Surrogate-model predictions for known or invented materials

ML-r2SCAN with HSE06's shift predicts that amorphous Ni92Hf8 oxide (remark: a learned potential made the glass; this method failed a lab check) has an estimated Tauc gap energy ET of 4.02 eV. ML-r²SCAN gives amorphous SiO2/HfO2 with an oxide layer of 75% C and 25% Nb (remark: a learned potential made the glass; this method failed a lab check; the HfO2 is largely crystalline) a change in threshold voltage of -0.431 V. ML-r²SCAN gives Ag2ZnCl4 in #62 an electronic contribution to the dielectric constant from r2SCAN of 3.40. ML-r²SCAN gives LaZrIn3Si10 (210) in #3 a surface energy σ of 0.91 J/m^2.